Properties predicted by machine learning for known or invented materials

Within ML-r2SCAN+rVV10, monolayer phosphorene on TiN(110) is found to have a unrelaxed work of separation of 2.02 J/m².

monolayer ZrS3 on Ir(100) was studied in ML-r2SCAN+rVV10, where its unrelaxed work of separation equals 3.20 J/m².

Within ML-r2SCAN+rVV10, ML MoS₂/Ga(010) is found to have a unrelaxed work of separation of 0.53 J/m².

Within ML-r2SCAN+rVV10, ML Bi₂Se₃/Ru(101̄1) is found to have a unrelaxed work of separation of 4.14 J/m².

Within ML-r2SCAN+rVV10, monolayer TiS3 on WSi2(110) is found to have a unrelaxed work of separation of 1.90 J/m².

monolayer MoS2 on Ru(10-10) was studied in ML-r2SCAN+rVV10, where its unrelaxed work of separation equals 1.84 J/m².

monolayer GaTe on PdBi2 was studied in ML-r2SCAN+rVV10, where its unrelaxed work of separation equals 0.27 J/m².

Within ML-r2SCAN+rVV10, ML Sb₂Te₃/Bi(011̄2) is found to have a unrelaxed work of separation of 0.36 J/m².